# Estimates from a network trained on simulations for known or invented materials (not simulated directly)

crystal & symmetry & system & theory & surface energy σ [J m⁻²] \\
\hline
ScB₃O₆ & #146 & (101̄1) surface plane & ML-r2SCAN & 0.67 \\
Ti₅VC₃ & #12 & (0 0 1) surface plane & ML-r2SCAN & 2.57 \\